Estimates for ideal, clean interfaces

With ML-estimated r2SCAN+rVV10, we obtain for P42/mnm V8N(110) on P63/mmc NbSe2(0001) a work per unit area to separate the interface into two free surfaces of 2.7 J/m2. With ML-estimated r2SCAN+rVV10, we obtain for the scheelite-type CaWO<sub>4</sub>(001)–Fe(110) interface (remark: this method failed a lab check: a work of adhesion's change between two substrates) a reversible work per unit area to separate the interface into two free surfaces of 1.4 J/m2. With ML-estimated r2SCAN+rVV10, we obtain for Cmcm TaB(111) on Fm-3m Ag(100) a work per unit area to separate the interface into two free surfaces of 2.8 J/m2. Calculations on Hf<sub>2</sub>S(0001) covered by TiC(100) with ML-estimated r2SCAN+rVV10 yield a work per unit area to separate the interface into two free surfaces of 3.8 J/m2.